Neural-network predictions for real and hypothetical materials.

[ML-hybrid DFT (HSE06)] K4MnAs2S8 in P-1, (010)-oriented surface, from the bulk band edges: valence band maximum below the vacuum level = 4.82 eV
[an ML model of a learned potential] amorphous Si40Y31Sr29 oxide: density ρ = 3.97 g cm⁻³
[ML-r2SCAN+rVV10] Tl(10-10)/1L antimonene junction: unrelaxed W_sep = 0.44 J m-2
[ML-r2SCAN with HSE06's shift] amorphous Hf–Al–O–N (21.2 at.% Hf, 18.8 at.% Al, 38.4 at.% O and 21.6 at.% N) (remark: a learned potential made the glass; this method failed a lab check): estimated E_Tauc = 3.86 eV
[ML-hybrid DFT (HSE06)] NbS3 (niobium trisulfide) in P-1, phosphorus substitutional on sulfur (remark: further charges may be stable): E(+/0) - E_VBM = 0.51 eV
[ML-r2SCAN+rVV10] BaBiBSe2S2 in R-3: directionally averaged lattice thermal conductivity κl at room temperature for a monoisotopic composition (Peierls–Boltzmann equation, r2SCAN) = 0.76 W/mK
[ML-hybrid DFT (HSE06)] BaNdGaGeO6 in P-1 (remark: 4f levels left out): estimated band gap = 4.24 eV
[ML-r2SCAN with HSE06 band edges] Bi7As9O24 in P1, tin substitutional on bismuth, in the growth that favours it most (remark: further charges may be stable): defect formation energy at mid-gap = 1.23 eV
[ML-r2SCAN with HSE06 band edges] Y5Si3 on ZnS(001) (remark: this method failed a lab check): electron barrier height = 0.77 eV
[ML-DFT (r2SCAN)] La12Y18Co15Te10 in C2/m, one tellurium and one yttrium atom with their lattice sites swapped, charge: 0: ΔE for site exchange of a nearby atom pair = 2.69 eV
[ML-r2SCAN+rVV10] hexagonal AlB2(10-11)/cubic Fe(111) junction (remark: this method failed a lab check): work of separation per unit area = 3.58 J m-2
[ML-HSE06+SOC] Al0.5625Ga0.4375Sb/GaAs0.4375P0.5625 on GaAs(110) (remark: this method failed a lab check): CBO (second layer − the first layer) = 0.38 eV
[ML-DFT (r2SCAN)] Sr3LaCoN3 in C2/m: Drude plasma frequency = 0.96 eV
[ML-DFT (r2SCAN)] Y5Co2Al2 in Pbam: estimated band gap = 0.00 eV
[ML-r2SCAN+U and HSE06] K3MnCl6 in P21/c: static εr = 6.54
[ML-r2SCAN with HSE06's shift] amorphous Si–Ba–O–N (31.5 at.% Si, 8.4 at.% Ba, 37.2 at.% O and 22.8 at.% N) (remark: a learned potential made the glass; this method failed a lab check): estimated E_Tauc = 4.99 eV
[ML-DFT (r2SCAN)] PdNb6Cu5 in C2/m: Drude plasma frequency = 4.24 eV
[ML-DFT (r2SCAN)] Be2SnSe4 in Pnma: directionally averaged lattice thermal conductivity κl at room temperature for a monoisotopic composition (Peierls–Boltzmann equation, r2SCAN) = 6.7 W/mK
[ML-r2SCAN+rVV10, without spin-orbit coupling, over all directions] Rb2MgZr2Se6 in C2/m: electron effective mass = 0.88 m_0
[ML-DFT (r2SCAN)] a-SiO2/(Ta,Ce)Ox/a-HfO2 (Ta:Ce = 75:25 in the interlayer) (remark: a learned potential made the glass; this method failed a lab check; the HfO2 is largely crystalline): change in threshold voltage = -0.384 V
[ML-r2SCAN with hybrid band edges] interface between GaScO3 and Si (remark: a learned potential made the glass; this method failed a lab check): CBO (insulator − the semiconductor) = 0.72 eV
[ML-DFT (r2SCAN)] Sc2NiSi3 in Fmmm: Drude plasma frequency = 3.36 eV
[ML-DFT (r2SCAN)] CdIn in P4/nmm, (100)-oriented surface: work function φ = 3.99 eV
[ML-DFT (r2SCAN)] BaS2O5 in P21/c: static εr = 7.6